Surrogate-model predictions:

Th3SiN (Cmcm), (0 1 1) slab / an ML model of the study of adsorption in HSE06+D4 (starting from r²SCAN's structures) / adsorption energy of OH by HSE06+D4: -2.60 eV
V2Co3Si (P63/mmc), (0001) slab / an ML model of the study of adsorption in HSE06+D4 (starting from r²SCAN's structures) / adsorption energy of CO by HSE06+D4: -2.41 eV
Sm2Pd2Pb (P4/mbm), (201) surface / ML-RPBE / adsorption energy of N by RPBE: 0.09 eV
Ga2Zr5P3 (R-3m), (0001) surface / an ML model of the study of adsorption in HSE06+D4 (starting from r²SCAN's structures) / adsorption energy of H by HSE06+D4: -1.59 eV
Mo2Os2Co5La (C2/m), (0 0 1) slab / ML-RPBE / adsorption energy of O by RPBE: -1.06 eV
Co7AsP3 (I4/mmm), (0 0 1) slab / ML-RPBE / adsorption energy of O by RPBE: 0.81 eV
Sc9Au2Te2ZnSb2 (Cmmm), (0 1 0) slab / ML-RPBE / adsorption energy of O by RPBE: -1.92 eV
Ga15FePd7 (P4/nmm), (1 1 2) slab / ML-RPBE / adsorption energy of OH by RPBE: -0.23 eV
Ta7BiPd12 (P4/mbm), (100) surface / ML-RPBE / adsorption energy of O by RPBE: -1.74 eV
MgNiRuP2 (I-4m2), (1 0 5) slab / ML-r2SCAN / adsorption energy of H by r2SCAN: -0.29 eV
MgCu3Te4 (Pmn21), (230) surface / an ML model of the study of adsorption in HSE06 (starting from r²SCAN+rVV10's structures) / adsorption energy of S by HSE06: 0.22 eV
Nb2PtSi2 (C2/m), (20-1) surface / an ML model of the study of adsorption in HSE06 (starting from r²SCAN's structures) / adsorption energy of O by HSE06: -0.90 eV
U3Au3Sn4 (R-3m), (01-15) slab / ML-RPBE / adsorption energy of O by RPBE: -1.77 eV
Bi3SbTe2 (C2/c), (110) surface / ML-RPBE / adsorption energy of H by RPBE: 0.36 eV
MgFeSb (P4/nmm), (1 1 1) slab / ML-RPBE / adsorption energy of H by RPBE: -0.37 eV
tin dioxide (I41/amd), (1 0 1) slab / an ML model of the study of adsorption in HSE06 (starting from r²SCAN's structures) / adsorption energy of F by HSE06: 1.86 eV
ZrPt2Cu (P4/mmm), (1 0 2) slab / an ML model of the study of adsorption in HSE06+D4 (starting from r²SCAN's structures) / adsorption energy of H by HSE06+D4: -0.68 eV
Nd3Mg4In5Rh7 (I-42m), (0 0 1) slab / ML-RPBE / adsorption energy of N by RPBE: 0.02 eV
TaNb16Co3 (P1), (0 0 1) slab / ML-RPBE / adsorption energy of OH by RPBE: -1.60 eV
Sc5Co2Rh (I4/mcm), (3 1 0) slab / an ML model of the study of adsorption in HSE06 (starting from r²SCAN's structures) / adsorption energy of CO by HSE06: -2.79 eV
LaAu2AlGe (P4/nmm), (1 0 0) slab / ML-RPBE / adsorption energy of H by RPBE: -0.31 eV
Y5Sn2Ge2 (Cmce), (1 0 1) slab / ML-RPBE / adsorption energy of O by RPBE: -2.61 eV
PdSiSb (P21/c), (1 0 0) slab / ML-r2SCAN / adsorption energy of S by r2SCAN: -0.56 eV
W17FeSi36 (P4/mmm), (113) surface / ML-RPBE / adsorption energy of H by RPBE: -0.39 eV